Within ML-r²SCAN with HSE06 band edges, a ZrOs contact on c-BN(001) (remark: this method failed a lab check) is found to have an E_c − E_F at the interface of 3.35 eV.
Within ML-r²SCAN, a NbCrN contact on Ga2AsP(110) is found to have an interfacial energy of 0.58 J/m².
Li4B3C5 [P6_3/mmc, No. 194] was studied in ML-r²SCAN, where its bulk elastic modulus equals 169 GPa.
Within ML-r²SCAN, LaSc4Pt2 intermetallic [P4_2/mnm, No. 136] is found to have a predicted VBM–CBM gap of 0.00 eV.
Sc2HfSiO4(AsO4)2 [R32, No. 155] was studied in ML-HSE06, where its high-frequency dielectric constant ε_∞ equals 3.29.
Se2RhZn2 [C2/m, No. 12] was studied in ML-r²SCAN, where its modulus of rigidity equals 24.3 GPa.
Within ML-r²SCAN with HSE06 band edges, Na on Au's site in Na10In2Cu2Si3Au3S20 [P2] (remark: further charges may be stable) is found to have a (0/-1) charge transition level above the VBM of 1.12 eV.
Within ML-r²SCAN+rVV10, a (100) slab of CaLuGaGeO6 [Pm, No. 6] is found to have a surface energy σ of 1.69 J/m².
Within ML-r²SCAN+rVV10, 2L-TcTe2 (remark: this method failed a lab check) is found to have an ideal work of separation of 0.329 J/m².
Within ML-r²SCAN with HSE06 band edges, a HfB2 contact on AlGaN2(0001) (remark: this method failed a lab check) is found to have an E_c − E_F at the interface of 2.40 eV.
the CdSe–InxAl1−xSb (x = 0.375) heterointerface on a (001) In0.25Al0.75Sb substrate was studied in ML-HSE06 + spin-orbit coupling (remark: this method failed a lab check), where its valence band offset (CdSe relative to In0.375Al0.625Sb) equals -1.12 eV.
Within ML-r²SCAN+rVV10, Fm-3m HfN(100) on Fd-3m Lu2Ti2O7(110) (remark: this method failed a lab check) is found to have a work of separation W_sep of 1.62 J/m².
Within ML-r²SCAN+rVV10, a TiC(100) contact to single-layer PtSe2 is found to have a work of adhesion W_adh for rigid separation of 0.65 J/m².
MnPd5Zn4 [P312] was studied in ML-r²SCAN, where its modulus of rigidity equals 52 GPa.
A (010) slab of BeB4S7 [Cc, No. 9] was studied in ML-r²SCAN, where its IP equals 6.05 eV.
Within ML-r²SCAN, a neutral missing Ge atom (v_Ge) in rhenium gallium germanide ReGa2Ge [P4_2/mnm, No. 136] (Ge-rich chemical potentials) is found to have a formation energy E_f of 2.37 eV.